1. LaRhCuGa2 in P4/nmm, neutral Rh vacancy, Rh-rich: ML-DFT (r2SCAN) formation energy 1.9 eV